Approximate values from a learned model for possibly hypothetical materials (not first-principles results).

compound, method, result
trigonal CaZn2As2(0001) on cubic AlP(110), ML-r2SCAN+rVV10 with HSE06 band edges, band offset VBM(CaZn2As2) − VBM(AlP) 1.2 eV
orthorhombic FeP2(010) on tetragonal CdSnP2(101), ML-r2SCAN+rVV10 with HSE06 band edges, band offset VBM(FeP2) − VBM(CdSnP2) -0.5 eV
hexagonal NaO(0001) on rhombohedral CaCO3(21-34), ML-r2SCAN+rVV10 with HSE06 band edges, band offset VBM(NaO) − VBM(CaCO3) 1.8 eV
orthorhombic SnS(100) on hexagonal CuScO2(11-20), ML-r2SCAN+rVV10 with HSE06 band edges, band offset VBM(SnS) − VBM(CuScO2) 0.8 eV